Learned estimates of DFT results for materials that may not exist (not simulated directly)

ML-r²SCAN shifted to the HSE06 gap gives K2Na2OsO4 (Fdd2) an estimated absorption onset energy minus bandgap of 0.043 eV.
ML-r²SCAN+rVV10 shifted to the HSE06 gap gives NaLiPdO2 (P3m1) an estimated absorption onset energy minus bandgap of 0.453 eV.
ML-r²SCAN shifted to the HSE06 gap + SOC predicts that CsLa(CO3)2 (C2/c) has an estimated absorption onset energy minus bandgap of 0.360 eV.
ML-r²SCAN+rVV10 shifted to the HSE06 gap predicts that Nb4Rh5As5 (I-4) has an estimated absorption onset energy minus bandgap of 0.352 eV.
ML-r²SCAN+rVV10 shifted to the HSE06 gap predicts that C7H11NO7 (C2/c) has an estimated absorption onset energy minus bandgap of 0.080 eV.
ML-r²SCAN+rVV10 shifted to the HSE06 gap predicts that Sr3Mg6Bi6BP (P2_1) has an estimated absorption onset energy minus bandgap of 0.282 eV.
ML-r²SCAN shifted to the HSE06 gap predicts that Cs2RbIn3F12 (Fmmm) has an estimated absorption onset energy minus bandgap of 0.329 eV.
ML-r²SCAN+U shifted to the HSE06 gap predicts that CrSeF6 (I4/mmm) has an estimated absorption onset energy minus bandgap of 0.374 eV.